These calculated values have been blurred a little, so none is exact

Compound	Symmetry	Case	Theory	Remark	Result
zinc blende GaSb	F4̄3m, no. 216	antimony–gallium divacancy	approximate HSE06	v_Sb can rearrange into a lower defect	binding energy (positive if they attract) (v_Ga(-1) + v_Sb(+1) → v_Ga–v_Sb(0)) 1.88 eV
diamond cubic Si	Fd-3m	Au on Si's site next to Sb on Si's site	approximate HSE06	-	binding energy (positive if they attract) (between neutral defects) 1.62 eV
monoclinic HfO₂	P2₁/c, no. 14	complex of a native O interstitial and a W atom occupying a Hf lattice site	approximate HSE06	the host may rearrange around W_Hf–O_i(-4); some electrons of W_Hf(-3) may be the host's own	binding energy (positive if they attract) (Fermi level at the conduction band's bottom) -0.18 eV
monoclinic ordered Hf₀.₅Zr₀.₅O₂	Pc, no. 7	complex of an O vacancy and an Al atom occupying a Zr lattice site, modeled as an ordered alloy	approximate HSE06	the host may rearrange around Al_Zr(+1)	binding energy (positive if they attract) (Fermi level at the host's own trapped hole's level) 0.77 eV
CuAu-I ordered In₀.₅Ga₀.₅As	P4̄m2, no. 115	complex of an As vacancy and a Sn atom occupying an In lattice site, modeled as an ordered alloy	approximate HSE06	-	binding energy (positive if they attract) (Sn_In(+1) + v_As(+1) + 2 e⁻ → Sn_In–v_As(0)) -0.1 eV
beta-Ga2O3	C2/m	Li on Ga's site next to Sn on Ga's site	approximate HSE06	-	binding energy (positive if they attract) (between neutral defects) 3.52 eV
β-Si3N4	P63/m	C on Si's site next to P on Si's site	approximate HSE06	-	binding energy (positive if they attract) (C_Si(-1) + P_Si(+1) → C_Si–P_Si(0)) 1.46 eV
cubic GaAs	-	complex of an As vacancy and a Ga-on-As antisite defect	approximate HSE06	Ga_As–v_As can rearrange into a lower defect; v_As can rearrange into a lower defect	binding energy (positive if they attract) (Ga_As(-2) + v_As(+1) → Ga_As–v_As(-1)) 0.56 eV
corundum (Al₂O₃)	-	complex of an Y atom occupying an Al lattice site and a Hf atom occupying an Al lattice site	approximate HSE06	some electrons of Hf_Al–Y_Al(-3) may be the host's own; some electrons of Hf_Al(-2) may be the host's own	binding energy (positive if they attract) (Hf_Al(-2) + Y_Al(0) + e⁻ → Hf_Al–Y_Al(-3)) 1.38 eV
cubic ZnSe	-	complex of a Li atom occupying a Zn lattice site and a Li atom occupying a Zn lattice site	approximate HSE06	-	binding energy (positive if they attract) (between neutral defects) 0.49 eV
wurtzite AlN	-	complex of a Ti atom occupying an Al lattice site and a Ga atom occupying an Al lattice site	approximate HSE06	-	binding energy (positive if they attract) (Ga_Al(0) + Ti_Al(0) → Ga_Al–Ti_Al(0)) 0.18 eV
A-La₂O₃	-	complex of H in an interstitial position and a Sr atom occupying a La lattice site	approximate HSE06	-	binding energy (positive if they attract) (Sr_La(-1) + H_i(+1) → Sr_La–H_i(0)) 0.08 eV
monoclinic ZrO₂	P2₁/c, no. 14	complex of a La atom occupying a Zr lattice site and an Al atom occupying a Zr lattice site	approximate HSE06	-	binding energy (positive if they attract) (Fermi level at mid-gap) 0.43 eV
4H-SiC	-	complex of N in an interstitial position and a S atom occupying a C lattice site	approximate HSE06	N_i can rearrange into a lower defect	binding energy (positive if they attract) (between neutral defects) 1.35 eV
tetragonal HfSiO₄	I4₁/amd, no. 141	complex of a La atom occupying a Hf lattice site and a B atom occupying a Si lattice site	approximate HSE06	-	binding energy (positive if they attract) (between neutral defects) 1.62 eV
α-quartz SiO2	P3221	P on Si's site next to P on Si's site	approximate HSE06	-	binding energy (positive if they attract) (Fermi level at the valence band's top) -1.68 eV